Estimates, from a fitted model

Similarly, the ML-estimated rigidity modulus of Rh2Zr2Se7 is 27.2 gigapascals.